Calculated results with some random noise added

crystal  case  method  +2/+1 level, VBM-referenced [eV]
alpha-Al2O3  complex of Si at an Al site and Zn replacing an Al atom  approximate HSE06  -0.12